ML estimates for materials that may not exist.

When hexagonal AlGa₂Sc₆ (space group P6̄2m) is calculated with ML-r²SCAN, the bulk modulus B_0 is 73 GPa.

We ran ML-HSE on tetragonal WAlBa₂O₆ (space group I4/mmm) and found that its high-frequency dielectric constant is 4.58.

We ran ML-r²SCAN on an isolated Ga impurity in hexagonal Hf (hafnium) (space group P6₃/mmc) and found that its solution energy relative to the elemental solute is -0.61 eV.

We ran ML-BEEF-vdW, on RPBE's structures on the (011̄1) facet of trigonal LaSi₂ (lanthanum disilicide) (space group P3̄m1) and found that its BEEF-vdW-computed energy of adsorption for CO is -0.50 eV.

When ML ZrSe₃ in contact with NiAl(110) is calculated with ML-r2SCAN+rVV10, the unrelaxed separation energy per unit area is 1.27 J/m^2.

We ran ML-r²SCAN on Sr5Si3 on CdS(000-1) and found that its interface energy is -2.09 J/m^2.

When RbBi(SeO4)2 (space group Imm2) is calculated with ML-HSE, the estimated VBM–CBM gap is 4.83 eV.

When yttrium-iron-boron metallic glass (45 at.% Y, 36 at.% Fe and 19 at.% B) is calculated with ML-r²SCAN (remark: a learned potential made the glass), the density (d) is 5.14 g cm⁻³.

When hexagonal Co₂Mo₂Zr₃Si₂ (space group P6̄m2) is calculated with ML-r²SCAN, the free-carrier plasma frequency is 2.37 eV.

We ran ML-r²SCAN on Th3Mg3Sc8Cu4 (space group Imm2) and found that its estimated VBM–CBM gap is 0.00 eV.

When amorphous germanium-phosphorus-selenium (42 at.% Ge, 6 at.% P and 52 at.% Se) is calculated with ML-r2SCAN with HSE06's shift (remark: a learned potential made the glass; this method failed a lab check), the estimated Tauc optical gap is 1.05 eV.

We ran an ML model of the study of adsorption in HSE06+D4 (starting from r2SCAN's structures) on the (101̄0) facet of hexagonal WC (tungsten carbide) (space group P6̄m2) and found that its E_ads(H) from HSE06+D4 is -1.74 eV.